Estimated by a model fitted to DFT

Q: What does ML-predicted HSE06 give for Zn on Ga's site next to interstitial O in wurtzite GaN?
A: The neutral-state association energy is 1.07 eV.

Q: What does surrogate HSE06 give for a complex of B at a Hf site and Mo replacing a Hf atom in monoclinic HfO2 in P21/c?
A: The complex binding energy with E_F at the host's own trapped hole's level is 0.01 eV.

Q: What does estimated HSE06 give for an interstitial F atom as a nearest neighbour of one Li atom in place of a host Si atom in α-quartz SiO2 in P3221?
A: The pair binding energy (Li_Si(+1) + F_i(+1) → Li_Si–F_i(+2)) is 1.55 eV.

Q: What does ML-HSE06 give for the Sc_Si substitutional defect as a nearest neighbour of an interstitial N atom in Si-I?
A: The fixed-charge binding energy (q = 0) is 1.41 eV.

Q: What does ML-estimated HSE06 give for the nearest-neighbour pair of one Au atom in place of a host C atom and the Hf-on-C substitution in zinc-blende SiC?
A: The binding energy of the +3 complex is 0.44 eV.

Task: estimate the ML-estimated HSE06 result for the first-neighbour pair formed by one Cr atom in an interstitial position and one Te atom in place of a host As atom in zinc-blende GaAs.
Answer: binding energy of the pair in charge state +1 0.17 eV

Task: estimate the surrogate HSE06 result for a nearest-neighbor pair of Sr on the Hf site and a Fe_Zr substitution in HfZrO4 in Pc (an ordered alloy).
Answer: binding energy of the complex formed via Fe_Zr(+1) + Sr_Hf(+1) → Fe_Zr–Sr_Hf(+2) 0.44 eV

Task: estimate the estimated HSE06 result for a complex of interstitial F and Ba occupying one Zr site at nearest-neighbour separation in monoclinic ZrO2 in P21/c.
Answer: energy released by the reaction Ba_Zr(0) + F_i(-1) → Ba_Zr–F_i(-1) 1.86 eV

Task: estimate the surrogate HSE06 result for tin at an aluminum site paired with a nitrogen interstitial in α-Al2O3.
Answer: neutral-state association energy 3.18 eV